1. bismuth gallium arsenide (Bi₃GaAs₄) [P4̄3m], Te_Bi, in the growth that favours it most: ML-r2SCAN+rVV10 with HSE06 band edges (remark: further charges may be stable) formation energy with Fermi level in mid gap 0.58 eV
2. yttrium uranium oxide (Y₆UO₁₂) [R3̄], Yᵢ, in the growth that favours it most: ML-r2SCAN with HSE06 band edges (remark: further charges may be stable) formation energy with Fermi level in mid gap 1.32 eV
3. Fm-3m YSe(100) on F-43m NbFeSb(110), fit 2: ML-r2SCAN+rVV10 with HSE06 band edges (remark: this method failed a lab check) electron barrier 0.69 eV
4. MgCrO4 [Cmcm]: ML-r2SCAN+U estimated band gap 2.62 eV
5. monolayer ZrNCl contacted by Fe (110): ML-r2SCAN+rVV10 unrelaxed work of separation 0.44 J/m²
6. calcium yttrium gallium sulfide (CaY₄GaS₄) [I4/m], (001) facet: ML-RPBE adsorption energy of N by RPBE -0.70 eV
7. Ba₂SrTeO₆ [C2/m]: ML-HSE06 estimated band gap 5.29 eV
8. Sr2YbTaO6 [P21/c], at 300 K: ML-r2SCAN isotopically pure lattice thermal conductivity 3.3 W/(m K)